Estimates, from a fitted model

# ML-estimated bandgap [electronvolts]; ML-estimated formation enthalpy [eV per atom]; ML-estimated static relative permittivity; ML-estimated α_L [10⁻⁶ K⁻¹]; ML-estimated highest phonon frequency [cm⁻¹]
Eu2V4(TeS6)3: 1.11, -0.80, 13.8, 15, 496
Cs1 Nb1 Nd2 O6: 4.18, -3.26, 24.4, 10, 763
Na2 S4 Si1 Zn1: 3.83, -1.17, 9.5, 20, 551
Eu1 Rb1 Sb1 Se4: 0.99, -1.14, 14.3, 22, 234
Sr2SbRhO6: 2.15, -2.28, 14.9, 10, 758
PrY$_3$S$_{1.8}$Se$_{4.2}$: 1.83, -2.24, 17.5, 12, 284
Dy4 S4 Se3: 1.57, -2.10, 16.2, 11, 305
Al6 Re2 S11 Te2: 1.68, -0.93, 9.2, 10, 525
Ba2 S2 Sn1 Te2 (space group #11): 1.50, -1.48, 12.6, 15, 332
GaSb$_{0.82}$P$_{0.18}$: 0.83, -0.26, 15.5, 6.6, 339
Rb2SeF6: 4.92, -2.33, 6.3, 40, 564
Cs2 I6 Rb1 Sc1: 3.01, -1.66, 6.9, 34, 195
BaFeAlO4 (space group P63): 3.29, -2.79, 11.9, 7.5, 882
In$_{0.94}$Fe$_{0.06}$N: 1.18, -0.10, 15.0, 5.2, 596
S5 Si2 Tl2: 2.84, -0.73, 14.2, 18, 631
Bi1 Br1 O4 Sb1 Y1: 2.19, -2.15, 24.1, 14, 560